Approximate values from a learned model for possibly hypothetical materials (not simulated directly)

palladium scandium sulfide Pd3Sc2S6 in I-43m, #217; ML-QSGW; estimated band gap 2.46 eV
lithium tantalum vanadium oxide Li3Ta2VO6 in Cmcm, #63; ML-HSE06; estimated band gap 2.45 eV
barium tin nitride Ba3Sn3N4 in C2/m, #12; ML-HSE06; estimated band gap 0.00 eV
H19C24N5 in P-4, #81; ML-G0W0 with spin-orbit coupling; estimated band gap 4.85 eV
ScSbO4 in Pnc2; ML-HSE06; estimated band gap 4.34 eV
bismuth gallium oxide BiGaO4 in P2/c, #13; ML-G0W0 with spin-orbit coupling; estimated band gap 1.17 eV
RaAgAuPbS4 in P21212; ML-HSE06; estimated band gap 1.45 eV
Sc3Nb10Ni12B9 in I4/mmm; ML-HSE06; estimated band gap 0.00 eV
thallium scandium oxide TlSc3O6 in Ia-3, #206; ML-HSE06; estimated band gap 3.12 eV
potassium yttrium cerium sulfide K2Y2CeS6 in C2/m, #12; ML-HSE06; estimated band gap 2.54 eV
thallium vanadium bromide Tl6VBr8 in Fm-3m, #225; ML-HSE06; estimated band gap 2.46 eV
Na6Ac2La4Mo2S17 in C2/m; ML-HSE06; estimated band gap 1.11 eV
Sr4Hf3MoS12 in I-4; ML-HSE06; estimated band gap 1.02 eV
C20H14BN in P21, #4; ML-HSE06; estimated band gap 2.83 eV
bismuth rhodium sulfide Bi3RhS6 in R-3, #148; ML-HSE06; estimated band gap 1.37 eV
gallium aluminum oxide Ga5Al7O18 in P2221, #17; ML-HSE06; estimated band gap 5.68 eV
Ce3(PO4)4 in P3221, #154; ML-HSE06; estimated band gap 2.99 eV
Ag2HgTeBr2 in Cmc21, #36; ML-HSE06; estimated band gap 2.14 eV
zinc platinum iridium sulfide ZnPtIrS4 in Imma, #74; ML-HSE06; estimated band gap 0.00 eV
yttrium hafnium oxide Y2HfO5 in Cmcm, #63; ML-DD-r²SCANH with spin-orbit coupling; estimated band gap 7.15 eV
Cr2AlSiSe4 in P-3m1, #164; an ML model of an optimally tuned hybrid with spin-orbit coupling; estimated band gap 0.87 eV
HgZnTl2Ga2Sn2As2P6 in P1; ML-DD-RSH-CAM with spin-orbit coupling; estimated band gap 0.80 eV
KCuVF7 in C2/c; ML-HSE06; estimated band gap 3.24 eV
CuGa2SbO2 in I-4m2, #119; ML-HSE06; estimated band gap 0.00 eV